Predictions of a model fitted to DFT for real and hypothetical materials

monolayer phosphorene on Sb(01-12)
functional: ML-r2SCAN+rVV10 with HSE06 band edges
remark: this method failed a lab check
n-type Schottky barrier: 0.50 eV

BaAg$_2$PdF$_6$ (C2/m, monoclinic)
functional: ML-r²SCAN
static relative permittivity: 8.4

ZrGe$_2$/diamond(001)
functional: ML-r²SCAN
γ$_{int}$: 3.31 J/m²

Ca$_6$Ru$_6$P$_{17}$ (I$\bar{4}$3m, cubic)
functional: ML-r²SCAN
bulk modulus K: 115 GPa

CuMgF4 (C2/c), (101) surface
functional: ML-r²SCAN
surface formation energy: 0.61 J/m²

Bi$_{0.5}$Y$_{0.5}$ScO$_3$/LaLu$_{0.75}$Sc$_{0.25}$O$_3$, strained to NdGaO$_3$ (001)
functional: an ML model of a dielectric-dependent hybrid with spin–orbit coupling
remark: this method failed a lab check
valence-band offset (first layer minus the second layer): 0.55 eV

Y$_2$RhMg$_3$ (Fmmm, orthorhombic)
functional: ML-r²SCAN
plasma frequency: 3.67 eV

NbRh/ZnS(110)
functional: ML-r2SCAN with HSE06 band edges
remark: this method failed a lab check
n-type Schottky barrier: 1.25 eV